A fitted model's guesses for known or invented materials:

According to ML-HSE06, C14H9Cl2N3O3S (space group No. 2) has a predicted band gap of 3.25 eV.